A fitted model's guesses (not simulated directly):

Calculations on CrO6V2 (space group C2, #5) with ML-r2SCAN+U yield a conduction-band effective mass of 5 mₑ. With ML-DFT-r2SCAN, we obtain for SrPdTeO6 (space group Cc) a conduction-band effective mass of 3 mₑ. Calculations on Ca2AlVN4 (space group Pmn21) with ML-DFT-r2SCAN yield a conduction-band effective mass of 2.6 mₑ. Calculations on NbO4Sb (space group Cc, #9) with ML-DFT-r2SCAN yield a conduction-band effective mass of 1.8 mₑ. Calculations on CeF6Rb2 (space group Immm, #71) with ML-DFT-r2SCAN yield a conduction-band effective mass of 40 mₑ. Calculations on C6H4CdNO5P (space group P21/c, #14) with ML-r2SCAN+rVV10 yield a conduction-band effective mass of 7 mₑ. With ML-DFT-r2SCAN, we obtain for Cs2NaCr(CN)6 (space group Fm-3m) a conduction-band effective mass of 4 mₑ. Calculations on AuKMnS3 (space group P21/c, #14) with ML-r2SCAN+rVV10 yield a conduction-band effective mass of 2.2 mₑ. With ML-r2SCAN+rVV10, we obtain for InNb4Se4Te4 (space group F-43m, #216) a conduction-band effective mass of 4 mₑ. Calculations on Ba9Ce3Ge2Mg3S24Te (space group P-1, #2) with ML-r2SCAN+rVV10 yield a conduction-band effective mass of 36 mₑ. With ML-HSE06 with spin-orbit coupling where it matters, over all directions, we obtain for Ga4Sb2SeSi (space group I-42m, #121) a conduction-band effective mass of 0.10 mₑ. Calculations on BeO4W (space group C2/m, #12) with ML-r2SCAN+U yield a conduction-band effective mass of 2.2 mₑ. With ML-DFT-r2SCAN, we obtain for CrF5Ti (space group C2/c, #15) a conduction-band effective mass of 5 mₑ. Calculations on LaPS4 (space group C2/m, #12) with ML-r2SCAN+rVV10 yield a conduction-band effective mass of 1.1 mₑ. Calculations on Ba35O36Pd (space group Amm2, #38) with ML-DFT-r2SCAN yield a conduction-band effective mass of 4 mₑ. Calculations on SSr2Te (space group P4/mmm, #123) with ML-r2SCAN+rVV10 yield a conduction-band effective mass of 0.4 mₑ.